Surrogate-model predictions

crystal; method; remark; work of separation [J/m²]
hexagonal LaZn5(0001) deposited on tetragonal tristrontium silicate (110); ML-estimated r²SCAN+rVV10; this method failed a lab check: work of separation; 1.3
Ba(110) on HfC(110) (rock salt structure); ML-estimated r²SCAN+rVV10; this method has passed no lab check, and failed one on pairs that react; 2.29
aluminum(001)/quartz-type silica(0001) interface; ML-estimated r²SCAN+rVV10; this method failed a lab check: a work of adhesion's change between two substrates; 0.19
cubic boron arsenide (111)B deposited on B1 holmium nitride (100); ML-estimated r²SCAN+rVV10; -; 1.9
ruthenium(0001)/Si-terminated pentatungsten trisilicide (110) interface; ML-estimated r²SCAN+rVV10; this method has passed no lab check, and failed one on pairs that react; 4.44
P-4m2 AlGaAs2(100) [zincblende (110)] on Immm RbO(001); ML-estimated r²SCAN+rVV10; -; 0.43
P6322 Ni3N(11-21) on Cmcm VB(001); ML-estimated r²SCAN+rVV10; -; 4.91
hexagonal tungsten diselenide (0001) deposited on tetragonal lanthanum oxybromide (001); ML-estimated r²SCAN+rVV10; -; 0.24